Estimated by a model fitted to DFT

According to surrogate r²SCAN+rVV10, Cs$_2$P$_3$ (111) (Fmmm)/KBrO$_3$ (11$\bar{2}$0) (R3m) has a work of separation of 0.54 J/m². At the surrogate r²SCAN+rVV10 level, Ag$_3$Sn (100) (Pmmn)/K$_2$O (111) (Fm$\bar{3}$m) (remark: this method failed a lab check: work of separation) shows a work of separation of 0.46 J/m². At the surrogate r²SCAN+rVV10 level, Mo$_2$N (001) (I4$_1$/amd)/YNiBi (100) (F$\bar{4}$3m) (remark: this method failed a lab check: work of separation) shows a work of separation of 2.2 J/m². According to surrogate r²SCAN+rVV10, Pt (110) (Fm$\bar{3}$m)/TaNi$_2$ (001) (I4/mmm) has a work of separation of 5.05 J/m². At the surrogate r²SCAN+rVV10 level, the ruthenium diboride-type OsB$_2$ (110)/Ni (111) interface (remark: this method has passed no lab check, and failed one on pairs that react) shows a work of separation of 4.12 J/m². At the surrogate r²SCAN+rVV10 level, NbPd$_3$ (001) (I4/mmm)/NdSe (100) (Fm$\bar{3}$m) shows a work of separation of 2.3 J/m². At the surrogate r²SCAN+rVV10 level, GdGaO$_3$ (001) (Pnma)/Cu$_2$GeSe$_3$ (010) (Cc) shows a work of separation of 1.28 J/m². At the surrogate r²SCAN+rVV10 level, FeCo (110) (Pm$\bar{3}$m)/TaB$_2$ (0001) (P6/mmm) shows a work of separation of 5.35 J/m². According to surrogate r²SCAN+rVV10, PtCoO$_2$ (01$\bar{1}$2) (R$\bar{3}$m)/TiO (20$\bar{1}$) (C2/m) has a work of separation of 3.23 J/m². According to surrogate r²SCAN+rVV10, Ni$_2$Si (100) (Pnma)/Si (111) (Fd$\bar{3}$m) (remark: this method failed a lab check: work of separation) has a work of separation of 3.98 J/m². According to surrogate r²SCAN+rVV10, Zn (0001) (P6$_3$/mmc)/Si$_2$N$_2$O (110) (Cmc2$_1$) (remark: this method failed a lab check: work of separation) has a work of separation of 1.25 J/m². At the surrogate r²SCAN+rVV10 level, Fm-3m YB12(100) on Immm K2PtS2(011) (remark: this method failed a lab check: work of separation) shows a work of separation of 0.31 J/m².